| crystal | symmetry | system | functional | remark | result |
|---|---|---|---|---|---|
| La3CoAl3Ge2 | P-62m | - | ML-r²SCAN | - | ħω_p 2.19 eV |
| (211)-oriented Fr3Be12Te3As11 surface | P-1 | from the bulk band edges | ML-HSE06 | - | ionisation energy 4.47 eV |
| (001)-oriented CaZn4 surface | Cmcm | - | ML-r²SCAN | - | vacuum work function 3.58 eV |
| a-Nb0.6La0.27Si0.13O2.165 | - | - | ML-r²SCAN+rVV10 | a learned potential made the glass | E 72 GPa |